Machine-learning estimates, not calculations

Formula & Symmetry & System & Functional & Remark & Result \\
\hline
monoclinic ZrO2 & P21/c & Hf on Zr's site next to Si on O's site & ML-predicted HSE06 & shallow levels aren't counted & transition level ε(0/1-) measured down from the CBM 1.94 eV \\
3C-silicon carbide & F-43m & defect pair of a Be-for-C substitution and Mn in an interstitial position & ML-estimated HSE06 & shallow levels aren't counted & transition level ε(1+/0) measured down from the CBM 0.77 eV \\
ferroelectric orthorhombic hafnia & - & defect pair of Co in an interstitial position and interstitial O & ML-estimated HSE06 & shallow levels aren't counted & transition level ε(3+/2+) measured down from the CBM 4.5 eV \\